Calculated results with some random noise added

| Compound | Space group | Case | Theory | Remark | Result |
|---|---|---|---|---|---|
| monoclinic HfO2 | - | C on the O sublattice and Ta at a site normally held by Hf on neighbouring sites | approximate HSE06 | - | equilibrium binding energy at the conduction band's bottom 0.02 eV |
| C | Fd-3m | P_C-C_i pair | approximate HSE06 | P_C–C_i(+1) is lower with its parts further apart | charge-conserving binding energy for P_C(+1) + C_i(0) → P_C–C_i(+1) 1.39 eV |
| α-Al2O3 | - | C on O's site next to Zr on Al's site | approximate HSE06 | C_O–Zr_Al(+4) may not be converged; the host may rearrange around C_O–Zr_Al(+4) | binding energy for C_O(+3) + Zr_Al(+1) → C_O–Zr_Al(+4) -1.23 eV |
| 4H-SiC | - | O_C-N_i complex | approximate HSE06 | O_C–N_i(+1) can rearrange into a lower defect; O_C–N_i can rearrange into a lower defect; N_i can rearrange into a lower defect | binding energy (positive if they attract) (Fermi level at the valence band's top) -0.4 eV |
| zinc-blende GaAs | - | Zn on Ga's site next to a vacancy of Ga | approximate HSE06 | Zn_Ga–v_Ga(0) can rearrange into a lower defect; the host may rearrange around Zn_Ga–v_Ga(0); Zn_Ga–v_Ga can rearrange into a lower defect; v_Ga can rearrange into a lower defect | neutral binding energy -0.04 eV |
| zinc-blende AlAs | - | interstitial H directly beside a single H interstitial | approximate HSE06 | - | binding energy evaluated at mid-gap 1.74 eV |
| diamond cubic Si | Fd-3m | Sn_Si-Na_i complex | approximate HSE06 | - | binding energy (positive if they attract) (Fermi level at the valence band's top) -0.26 eV |
| germanium | - | Si on Ge's site next to interstitial O | approximate HSE06 | - | binding energy (positive if they attract) (Si_Ge(0) + O_i(0) → Si_Ge–O_i(0)) 1.23 eV |
| β-Ga2O3 | - | Al_Ga-Be_Ga complex | approximate HSE06 | - | pair binding energy for a Fermi level at mid-gap 0.12 eV |
| zinc-blende InP | - | Zn atom occupying an In site paired with a vacant P site | approximate HSE06 | - | binding energy associated with Zn_In(-1) + v_P(+3) → Zn_In–v_P(+2) 1.33 eV |
| wurtzite GaN | - | Fe on Ga's site next to interstitial Ga | approximate HSE06 | Fe_Ga–Ga_i(+3) has rearranged away from the named sites | binding energy (positive if they attract) (Fe_Ga(0) + Ga_i(+3) → Fe_Ga–Ga_i(+3)) 1.57 eV |
| HfZrO4 | Pc | Y-on-Zr substitution paired with the La_Hf substitutional defect at nearest-neighbour distance, an ordered alloy | approximate HSE06 | the host may rearrange around La_Hf–Y_Zr(+2); the host may rearrange around La_Hf(+1); the host may rearrange around Y_Zr(+1) | binding energy (positive if they attract) (La_Hf(+1) + Y_Zr(+1) → La_Hf–Y_Zr(+2)) 0.97 eV |
| monoclinic ZrO2 | - | 1NN complex of the Ga_Zr substitutional defect with Ge substituting for Zr | approximate HSE06 | - | binding energy for E_F pinned at the conduction band's bottom -0.32 eV |
| wurtzite AlN | - | nearest-neighbour configuration of the Sc_Al substitutional defect and the S_N substitutional defect | approximate HSE06 | - | charge-neutral pair binding energy -0.04 eV |
| 3C-GaP | - | N_P-Si_Ga pair | approximate HSE06 | - | complex binding energy with E_F at the conduction band's bottom 0.57 eV |